| Crystal | Space group | Case | Theory | E_f (close antisite pair) [eV] |
|---|---|---|---|---|
| Rb₄MgCl₆ | R3̄c, no. 167 | Mg_Rb + Rb_Mg antisite pair, charge: 0 | ML-r2SCAN+rVV10 | 1.7 |
| La₂Sc₂GeN₂ | Cmcm, no. 63 | La_Ge + Ge_La antisite pair, charge: 0 | ML-r2SCAN | 5.1 |
| NiPtPb₂ | R3̄m, no. 166 | Pt_Ni + Ni_Pt antisite pair, charge: 0 | ML-r2SCAN | 0.5 |
| KSc₂F₇ | Cmmm, no. 65 | K_Sc + Sc_K antisite pair, charge: 0 | ML-r2SCAN | 2.8 |
| Sc₅Pt₄ | P6₃/mcm, no. 193 | Pt_Sc + Sc_Pt antisite pair, charge: 0 | ML-r2SCAN | 2.2 |
| Ba4RuO6 | R-3c | Ru and Ba on each other's sites, charge: 0 | ML-r2SCAN | 3.6 |
| MgGeAs₂ (magnesium germanium diarsenide) | I4̄2d, no. 122 | As_Ge + Ge_As antisite pair, charge: 0 | ML-r2SCAN+rVV10 | 1.7 |
| BiAs₃S₆ | P6̄, no. 174 | Bi_As + As_Bi antisite pair, charge: 0 | ML-r2SCAN+rVV10 | 0.0 |